Estimated by a model fitted to DFT

Formula	Theory	Remark	Result
TaAs (103) (I4<sub>1</sub>md)/MgTa<sub>2</sub>O<sub>6</sub> (100) (P4<sub>2</sub>/mnm) interface	ML-predicted r2SCAN+rVV10	this method failed a lab check: work of separation	work per unit area to separate the interface into two free surfaces 0.45 J m-2
Tc (10-10) (P6<sub>3</sub>/mmc)/Fe<sub>2</sub>B (101) (I4/mcm) interface	ML-predicted r2SCAN+rVV10	-	work per unit area to separate the interface into two free surfaces 4.42 J m-2
Mg(0001) on TaSi2(0001) (C40 structure)	ML-predicted r2SCAN+rVV10	this method has passed no lab check, and failed one on pairs that react	reversible work per unit area to separate the interface into two free surfaces 2.16 J m-2
HfTe<sub>2</sub> (0001) (P-3m1)/Ge<sub>2</sub>ON<sub>2</sub> (100) (Cmc2<sub>1</sub>) interface	ML-predicted r2SCAN+rVV10	this method failed a lab check: work of separation	work per unit area to separate the interface into two free surfaces 0.4 J m-2
Fm-3m La(100) on Fm-3m HoS(100)	ML-predicted r2SCAN+rVV10	-	work per unit area to separate the interface into two free surfaces 1.56 J m-2
Ni<sub>3</sub>B (001) (Pnma)/V<sub>2</sub>C (010) (Pbcn) interface	ML-predicted r2SCAN+rVV10	-	work per unit area to separate the interface into two free surfaces 5.66 J m-2
Gd<sub>2</sub>BiO<sub>2</sub> (001) (I4/mmm)/ZrGeTe<sub>4</sub> (010) (Cmc2<sub>1</sub>) interface	ML-predicted r2SCAN+rVV10	this method failed a lab check: work of separation	work per unit area to separate the interface into two free surfaces 2.02 J m-2
YB<sub>2</sub> (10-11) (P6/mmm)/Ag (110) (Fm-3m) interface	ML-predicted r2SCAN+rVV10	-	work per unit area to separate the interface into two free surfaces 2.03 J m-2
RuB<sub>2</sub> (001) (Pmmn)/Ni (111) (Fm-3m) interface	ML-predicted r2SCAN+rVV10	-	work per unit area to separate the interface into two free surfaces 3.38 J m-2
Fm-3m BaF2(110) on Fm-3m GeTe(110)	ML-predicted r2SCAN+rVV10	-	work per unit area to separate the interface into two free surfaces 0.28 J m-2
I4/m Ti4O5(101) on R-3m LiPb(11-20)	ML-predicted r2SCAN+rVV10	-	work per unit area to separate the interface into two free surfaces 1.72 J m-2
ZrSi<sub>2</sub> (010) (Cmcm)/TiRe (100) (Pm-3m) interface	ML-predicted r2SCAN+rVV10	-	work per unit area to separate the interface into two free surfaces 6.07 J m-2
Ga (111) (Cmce)/NiAl (110) (Pm-3m) interface	ML-predicted r2SCAN+rVV10	-	work per unit area to separate the interface into two free surfaces 2.29 J m-2
Ta (111) (Im-3m)/ScB<sub>2</sub> (0001) (P6/mmm) interface	ML-predicted r2SCAN+rVV10	-	work per unit area to separate the interface into two free surfaces 5.63 J m-2
C (0001) (P6<sub>3</sub>/mmc)/Ir<sub>3</sub>Si (001) (I4/mcm) interface	ML-predicted r2SCAN+rVV10	-	work per unit area to separate the interface into two free surfaces 0.54 J m-2
Bi<sub>2</sub>SiO<sub>5</sub> (100) (Cmc2<sub>1</sub>)/CaHBr (001) (P4/nmm) interface	ML-predicted r2SCAN+rVV10	-	work per unit area to separate the interface into two free surfaces 0.34 J m-2
P-3m1 CaMg2Sb2(0001) on R-3m KTbS2(0001)	ML-predicted r2SCAN+rVV10	-	work per unit area to separate the interface into two free surfaces 0.27 J m-2
Ta<sub>3</sub>Al<sub>2</sub>C (110) (P4<sub>1</sub>32)/NbO (110) (Pm-3m) interface	ML-predicted r2SCAN+rVV10	-	work per unit area to separate the interface into two free surfaces 3.24 J m-2
NdAlO<sub>3</sub> (01-12) (R-3c)/GeAsSe (001) (Pnna) interface	ML-predicted r2SCAN+rVV10	-	work per unit area to separate the interface into two free surfaces 0.58 J m-2
cubic MgTe2(100)/tetragonal K2PtCl4(001) interface	ML-predicted r2SCAN+rVV10	-	work per unit area to separate the interface into two free surfaces 0.2 J m-2
Fd-3m HfMo2(110) on Fm-3m Ca(100)	ML-predicted r2SCAN+rVV10	-	work per unit area to separate the interface into two free surfaces 2.12 J m-2
Ir<sub>2</sub>Si (010) (Pnma)/TlCl (110) (Pm-3m) interface	ML-predicted r2SCAN+rVV10	this method failed a lab check: work of separation	work per unit area to separate the interface into two free surfaces 0.9 J m-2
AgBr (100) (Fm-3m)/SrHBr (001) (P4/nmm) interface	ML-predicted r2SCAN+rVV10	-	work per unit area to separate the interface into two free surfaces 0.58 J m-2
R32 Ni3S2(10-11) on P-1 Nb2Se9(001)	ML-predicted r2SCAN+rVV10	this method failed a lab check: work of separation	work per unit area to separate the interface into two free surfaces 0.79 J m-2
V<sub>3</sub>Ge (100) (Pm-3n)/ScAuSn (100) (F-43m) interface	ML-predicted r2SCAN+rVV10	this method failed a lab check: work of separation	work per unit area to separate the interface into two free surfaces 2.92 J m-2
Cu (110) (Fm-3m)/HoHg (111) (Pm-3m) interface	ML-predicted r2SCAN+rVV10	-	work per unit area to separate the interface into two free surfaces 2.78 J m-2
Sr<sub>4</sub>P<sub>2</sub>O (101) (I4/mmm)/CaMg<sub>2</sub>Bi<sub>2</sub> (10-11) (P-3m1) interface	ML-predicted r2SCAN+rVV10	-	work per unit area to separate the interface into two free surfaces 1.25 J m-2
Ru (0001)/ScB<sub>2</sub> (10−11)	ML-predicted r2SCAN+rVV10	this method has passed no lab check, and failed one on pairs that react	reversible work per unit area to separate the interface into two free surfaces 4.17 J m-2
Pm-3m ZrIr3(100) on F-43m YPtSb(110)	ML-predicted r2SCAN+rVV10	this method failed a lab check: work of separation	work per unit area to separate the interface into two free surfaces 3.43 J m-2
NaI (110) (Fm-3m)/Li<sub>2</sub>ZrF<sub>6</sub> (10-10) (P-31m) interface	ML-predicted r2SCAN+rVV10	-	work per unit area to separate the interface into two free surfaces 0.23 J m-2
P63/mmc PtSb(10-10) on P-62m SrP(10-10)	ML-predicted r2SCAN+rVV10	this method failed a lab check: work of separation	work per unit area to separate the interface into two free surfaces 1.23 J m-2
Hf(0001) on VSi-ended V3Si(001) (A15 structure)	ML-predicted r2SCAN+rVV10	this method has passed no lab check, and failed one on pairs that react	reversible work per unit area to separate the interface into two free surfaces 4.29 J m-2